Approximate values from a learned model for real and hypothetical materials (not simulated directly).

When La4GeSb2S (P2/m) is calculated with ML-DFT-r2SCAN, the estimated energy band gap is 0.00 eV.